A machine-learned model estimated all of the following values to approximate the stated functional; they are not calculations or measurements. Some random noise has been added.

The best-site segregation energy (interface minus semiconductor interior) obtained with ML-predicted r2SCAN for the Li_i defect sitting between the TaNi2Ga (relaxed from COD 1522471) film and the Si(110) surface (remark: an idealized interface) is about -0.71 eV.
The entry for the O_i defect sitting between the EuSi2 film and the Si(001) surface (remark: an idealized interface) records the ML-predicted r2SCAN segregation energy per dopant atom as -1.98 eV.
What does ML-predicted r2SCAN give for the segregation energy (best interface site versus semiconductor bulk, negative values favour pile-up) of a single B atom replacing Si located at the Si(001)/Tl boundary (remark: an idealized interface)? about -0.5 eV.
As for Pd at an interstitial site at the interface that Si(111) forms with Ag3Sb (remark: an idealized interface), the interfacial segregation energy with ML-predicted r2SCAN comes out at -1.62 eV.
The ML-predicted r2SCAN segregation energy (energy change on moving the dopant from inside the semiconductor to its most stable interface site) for one Ga atom in place of a host Ge atom at the plane of contact between Y3Si5 and Ge(001) (remark: an idealized interface) is -0.62 eV.
For a substitutional B atom at the interface that Ge(001) forms with SrSi (relaxed from COD 1538529) (remark: an idealized interface), the segregation energy per atom (most stable interface position minus a position inside the semiconductor) expected from ML-predicted r2SCAN is -0.2 eV.
Result for a single Sb atom replacing Si at the junction of ErS (relaxed from COD 1527342) and Si(111) (remark: an idealized interface), ML-predicted r2SCAN level, interface segregation energy: -1.46 eV.
The table lists the ML-predicted r2SCAN interface segregation energy (lowest-energy interface site minus semiconductor bulk site) for the Sc_i defect placed at the Pt2Ge-on-Ge(001) interface (remark: an idealized interface) as -2.4 eV.
